Surrogate-model predictions for possibly hypothetical materials:

1. monoclinic V7MnCd16O32 (C2/m): ML-r²SCAN+U compression modulus 116 GPa
2. monoclinic GaSc3Mn2Mg2Li4O12 (C2), neutral vacancy on the O sublattice, in the oxygen-rich limit: ML-r²SCAN+U formation energy E_f 5.9 eV
3. F-43m GaP(100) on P63mc GaN(10-10): ML-r²SCAN+rVV10 with HSE06 band edges valence band step from GaN to GaP 1.1 eV
4. melt-quenched amorphous As21Se69Si5Te5: ML-HSE (remark: a learned potential made the glass) predicted E_gap (excl. tail states) 2.2 eV
5. Al3Sc(111) on a NbSi2(11−21) (C40 structure) substrate: ML-r²SCAN+rVV10 (remark: this method failed a lab check) work of separation 2.7 J/m²
6. amorphous Zr48N26B26: ML-r²SCAN (remark: a learned potential made the glass) density (d) 6.0 g/cm³
7. hexagonal SnPtPr(10-11) (P-62m): ML-r²SCAN surface energy 1.1 J/m²
8. amorphous Hf52Ba36Ta12 oxide: ML-r²SCAN (remark: a learned potential made the glass) static dielectric constant 16
9. melt-quenched amorphous B0.84Ba0.16O1.42: ML-r²SCAN with HSE06's shift (remark: a learned potential made the glass; this method failed a lab check) predicted Tauc gap 6.9 eV
10. tetragonal CuIr2Rb2Ge3(111) (P-42m): ML-r²SCAN E_vac − E_F 3.0 eV
11. VNi2 on a c-BN(001) substrate: ML-r²SCAN with HSE06 band edges (remark: this method failed a lab check) electron Schottky barrier 3.3 eV
12. monoclinic AlBeAgTe3 (P2_1): ML-r²SCAN+rVV10, without spin-orbit coupling, over all directions electron effective mass m* 0.5 m₀
13. rhombohedral Ga7Te10 (R32), Pb on the Te site: an ML model of the study of a defect (r²SCAN+rVV10, against HSE06's band edges) (remark: further charges may be stable) E_form (mid-gap Fermi level, growth conditions favoring the defect) 1.4 eV
14. monoclinic AuPdRhLa2 (P2_1/m): ML-r²SCAN E_f -0.8 eV/atom
15. monolayer MoSSe (Se side down)/Ni(111) interface: ML-r²SCAN+rVV10 unrelaxed work of separation W_sep 1.2 J/m²
16. melt-quenched amorphous La0.37Y0.33Al0.26Si0.04O1.52: ML-r²SCAN (remark: a learned potential made the glass) energy of formation (E_form) -3.5 eV/atom
17. SO3 (P4/nmm), (101) surface, from the bulk band edges: ML-HSE ionization potential 10.5 eV
18. tetragonal InBa2Se3F (P4/nmm), vacancy on the Se sublattice, defect formation energy minimized over growth conditions: ML-r²SCAN with HSE06 band edges (remark: further charges may be stable) formation energy with the Fermi level at midgap 0.8 eV
19. Ru3As2 (P2/m): ML-HSE predicted band gap 0.0 eV
20. melt-quenched amorphous Ag13Na9Se78: ML-r²SCAN with HSE06's shift (remark: a learned potential made the glass; this method failed a lab check) predicted Tauc gap 1.0 eV
21. P63/mmc WS2(0001) on I-42d CuBSe2(101): ML-r²SCAN+rVV10 with HSE06 band edges valence band step from CuBSe2 to WS2 -0.5 eV
22. cubic Al3Ta3N(100) (Fd-3m): ML-r²SCAN surface energy 2.2 J/m²
23. Th(CN2)2 (R-3): ML-r²SCAN (remark: without LO-TO splitting) highest Γ-point phonon frequency 2239 cm^-1
24. tetragonal BaHI (P4/nmm): ML-r²SCAN+rVV10 electron effective mass m* 0.5 m₀
25. melt-quenched amorphous Sn0.65Nb0.21Si0.14O2.105: ML-r²SCAN (remark: a learned potential made the glass) static dielectric constant 14
26. antimony in hexagonal close-packed cobalt at 850 K: ML-r²SCAN grain boundary segregation free energy -0.6 eV
27. a-HfSiO4 with a Hf3Nb metal gate: ML-r²SCAN (remark: a learned potential made the glass; this method failed a lab check) effective work function (EWF) 3.9 eV
28. tetragonal AuAg5F8 (I-42m): ML-HSE predicted band gap 1.8 eV
29. orthorhombic ZnSrBaP2 (Cmc2_1), V_{Sr} migration, ion charge: 2, path: the easiest: ML-r²SCAN on a learned potential's paths migration barrier 1.3 eV
30. hexagonal Zr (P6_3/mmc), isolated Hf solute atom: ML-r²SCAN solution energy relative to the elemental solute 0.1 eV
31. a-ZrO2 with a ZrN metal gate: ML-r²SCAN (remark: a learned potential made the glass; this method failed a lab check) effective work function (EWF) 3.5 eV
32. tetragonal Tl2Cl3 (P4_2/nmc): ML-HSE predicted band gap 2.2 eV